Calculated results with some random noise added

BAs [F-43m], Y migration by the vacancy mechanism, zinc-blende, on B's site, paired with a vacancy of B, charge -3 by approximate HSE06 (remark: In r2SCAN the search met a form with two or more host atoms on other elements' sites, 1.8 eV under the path's top) → migration barrier (in all three dimensions) 3.51 eV
Si2N2O [Cmc21], vacancy of O next to a vacancy of O by approximate HSE06 → transition level above valence band (0/-1) 5.61 eV